Machine-learning estimates for materials that may not exist (not simulated directly).

formula; space group; case; method; remark; result
rhombohedral Rb2TlScBr6; R3; -; ML-r2SCAN+rVV10; -; predicted E_g 3.21 eV
amorphous SiO2/HfO2 interface modified by an oxide layer of 50 at.% Ac and 50 at.% Th on a cation basis; -; -; ML-r²SCAN; "a learned potential made the glass; this method failed a lab check; the HfO2 is largely crystalline"; threshold-voltage change (ΔV_TH) -0.509 V
amorphous Ga3Sb23Te74; -; -; ML-r2SCAN+D3; a learned potential made the glass; predicted E_g (without band tails) 0.86 eV
SrPt6Sb4; P3m1; -; ML-r²SCAN; -; ΔE_f -0.52 eV per atom
orthorhombic LaMg4Zn2; Cmmm; -; ML-r²SCAN; -; bulk modulus K 48.5 GPa
monoclinic C4H14Br4N2Sn; P21/c; nitrogen-on-carbon antisite, in the growth that favours it most; ML-r2SCAN with HSE06 band edges; further charges may be stable; formation energy with the Fermi level at midgap 1.90 eV
SrIrO3; Pnma; -; ML-r²SCAN; -; rigidity modulus 58 GPa
amorphous La0.53Nb0.47O1.97; -; -; ML-r2SCAN+rVV10; a learned potential made the glass; Young modulus 77 GPa